Output of a DFT surrogate for real and hypothetical materials (not calculations)

ML-DFT-r2SCAN run on ZrLi₂Au (I4/mmm) finished: hydrostatic bulk modulus = 67 GPa